Formula & Symmetry & Case & Method & Remark & Result \\
\hline
Ti$_5$S$_8$ & C2/m, No. 12 & - & ML-r2SCAN, quasi-harmonic to first order & - & mean linear thermal expansion at 300 K by r2SCAN 12 10⁻⁶/K \\
non-crystalline As$_{32}$Ge$_{26}$Se$_{42}$ & - & - & ML-r2SCAN+rVV10 & a learned potential made the glass & Young's modulus 24 GPa \\
Y4Pd2CuPt & R-3m & (11-20) surface & ML-r²SCAN & - & work function 3.2 eV \\
monoclinic LaTc2BiIr(30-2) surface & Pm & - & ML-r²SCAN & - & surface energy 1.2 J/m2 \\
ScB$_3$As$_4$ (110) & P$\bar{4}$3m, No. 215 & - & an ML model of the study of adsorption in HSE06 (starting from r2SCAN's structures) & - & adsorption energy of CO by HSE06 -1.2 eV \\
HfO$_2$ (331) & Fm$\bar{3}$m, No. 225 & - & ML-r²SCAN & - & surface energy 1.3 J/m2 \\
ordered GeTe$_{0.5}$S$_{0.5}$ & Pmc2$_1$, No. 26 & - & ML-HSE06 & - & estimated band gap 0.6 eV \\
Co$_2$RhGaGe$_2$ & Cmmm, No. 65 & - & ML-r²SCAN & - & bulk modulus 170 GPa \\
non-crystalline Hf$_{0.61}$Zn$_{0.22}$Al$_{0.17}$O$_{0.678}$N$_{0.678}$ & - & - & ML-r2SCAN+rVV10 & a learned potential made the glass & density 8.4 g/cm³ \\
La$_6$Sc$_{12}$Al$_6$SiPd$_5$ & P2/m, No. 10 & - & ML-r²SCAN & - & plasma frequency 1.7 eV \\
Y$_3$Ir$_4$Si$_4$ & I$\bar{4}$3m, No. 217 & iridium–silicon anti-site defect pair, charge: 0 & ML-r²SCAN & - & energy to exchange two nearby atoms 2.8 eV \\
GaN & P63mc & Ti on Ga's site & ML-r²SCAN & further charges may be stable & transition level above valence band (0/-1) 3.6 eV \\